Surrogate-model predictions

1. SiC (space group F-43m), migration of interstitial Ni, 3C, charge +2: ML-HSE06 kinetic barrier to long-range diffusion 2.88 eV
2. monoclinic ZrO2, copper atom occupying a zirconium site next to niobium on the zirconium site: ML-predicted HSE06 binding energy of the complex formed via Cu_Zr(-3) + Nb_Zr(0) → Cu_Zr–Nb_Zr(-3) 0.24 eV
3. 2H-MoS2 (space group P63/mmc), single Ga atom replacing Mo adjacent to an interstitial N atom: estimated HSE06 E_B (neutral) 1.59 eV
4. cubic Y2O3, complex of B at an Y site and a Ge atom occupying an Y site: ML-estimated HSE06 complex binding energy for total charge +3 0.69 eV
5. β-silicon nitride, pair made of vanadium in an interstitial position and iron in an interstitial position: ML-HSE06 complex binding energy ((Fe_{i}–vanadium_{i})^+3 formed from Fe_{i}^+1 + vanadium_{i}^+2, energy cost of separating the pair) -0.85 eV
6. Al2O3, Te on O moving with a neighbouring V_O carrying total charge 0, θ-phase: ML-HSE06 energy barrier for diffusion (excluding formation) 4.2 eV
7. CaF2 (space group Fm-3m), nearest-neighbor pair of interstitial fluorine and tantalum at a calcium site: ML-estimated HSE06 association energy for Ta_Ca(-1) + F_i(-1) → Ta_Ca–F_i(-2) -0.13 eV
8. α-quartz SiO2, interstitial Na and a single Cd atom replacing Si on neighbouring sites: ML-predicted HSE06 (remark: shallow levels aren't counted) transition level above valence band (0/-1) 1.88 eV
9. diamond cubic Si (space group Fd-3m), Pd on the Si sublattice with Ga at a site normally held by Si as its nearest neighbour: estimated HSE06 charge-conserving binding energy for Ga_Si(-1) + Pd_Si(0) → Ga_Si–Pd_Si(-1) 0.38 eV
10. rhombohedral YOF, Pd_i in the +2 charge state: surrogate r2SCAN rate-limiting migration barrier 2.01 eV
11. zinc-blende GaAs, first-neighbour pair formed by I occupying one As site and a single F atom replacing As: surrogate HSE06 binding energy with pair and constituents neutral 1.58 eV
12. HfO2 (space group Pca21), Ag on Hf's site next to As on O's site: ML-predicted HSE06 E_B (neutral) 5.52 eV